Neural-network predictions.

When a-B$_{0.42}$Zn$_{0.35}$Si$_{0.23}$O$_{1.44}$ is calculated with ML-r2SCAN+rVV10 (remark: a learned potential made the glass), the formation energy is -2.4 eV/atom.
We ran ML-r2SCAN+rVV10 on Si24.9B6.3Al3.9O65 glass (remark: a learned potential made the glass) and found that its formation energy is -2.9 eV/atom.
We ran ML-r2SCAN on a-W$_{0.48}$Ta$_{0.07}$B$_{0.3}$Te$_{0.15}$ (remark: a learned potential made the glass) and found that its formation energy is 0.1 eV/atom.
We ran ML-r2SCAN+rVV10 on a-SiYO$_x$N$_y$ (Si:Y = 69:31, O:N = 53:47) (remark: a learned potential made the glass) and found that its formation energy is -2.3 eV/atom.